# Values estimated by a neural network

crystal & symmetry & functional & A^U \\
\hline
monoclinic Al$_{8}$As$_{8}$Ge$_{7}$Se$_{2}$SiTe$_{14}$ & P2$_{1}$/m, monoclinic & ML-r2SCAN+rVV10 & 1.51 \\
V6PtAs2 & P-62m & ML-r²SCAN & 0.175 \\
tetragonal Fe$_{2}$KLa$_{2}$ & I4/mmm, tetragonal & ML-r²SCAN & 1.01 \\
orthorhombic ordered PdAs$_{0.25}$Sb$_{0.75}$ & Imm2, orthorhombic & ML-r²SCAN & 0.69 \\
TiCoZn & R-3 & ML-r²SCAN & 0.75 \\
monoclinic As$_{2}$Mo$_{2}$Ti$_{5}$ & C2/m, monoclinic & ML-r²SCAN & 0.47 \\
monoclinic (C$_{2}$H$_{10}$N$_{2}$)Cl$_{2}$ & C2/m, monoclinic & ML-r2SCAN+rVV10 & 1.74 \\
tetragonal C$_{2}$H$_{3}$InO$_{5}$ & I-42d, tetragonal & ML-r2SCAN+rVV10 & 3.1 \\
cubic Co$_{7}$W & Fm-3m, cubic & ML-r²SCAN & 1.94 \\
LaMg3Ag & Cmmm & ML-r²SCAN & 1.82 \\
Pr4AlSi3 & #8 & ML-r²SCAN & 0.34 \\
monoclinic Cu$_{3}$KTe$_{2}$ & C2/m, monoclinic & ML-r2SCAN+rVV10 & 2.20 \\
SnBi12Te6Au8S11 & Pm & ML-r²SCAN & 1.50 \\
SrNb2Se6 & C2/m & ML-r2SCAN+rVV10 & 4.4 \\
monoclinic AsCuKO$_{4}$ & C2/c, monoclinic & ML-r²SCAN & 2.55 \\
monoclinic GaSeTe$_{2}$Y$_{4}$ & P2/m, monoclinic & ML-r2SCAN+rVV10 & 1.23 \\
tetragonal O$_{14}$Sr$_{5}$Ti$_{6}$Y & P4/nmm, tetragonal & ML-r²SCAN & 0.43 \\
orthorhombic B$_{4}$GaLa$_{2}$Rh$_{4}$ & Fmmm, orthorhombic & ML-r²SCAN & 0.45 \\
MgHgTe2 & P-4m2 & ML-r2SCAN+rVV10 & 1.14 \\
cubic Zr$_{2}$Ce(CO$_{3}$)$_{3}$H & Pn-3m, cubic & ML-r2SCAN+U & 1.68 \\
orthorhombic AlCo$_{2}$Hf$_{2}$Ir$_{2}$Rh & Imm2, orthorhombic & ML-r²SCAN & 0.48 \\
monoclinic AlBaGaO$_{4}$ & C2, monoclinic & ML-r²SCAN & 0.63 \\
monoclinic MgO$_{12}$P$_{4}$V & C2/c, monoclinic & ML-r2SCAN+U & 0.59 \\
tetragonal Cu$_{2}$Ge$_{2}$Mn & I4/mmm, tetragonal & ML-r²SCAN & 1.04 \\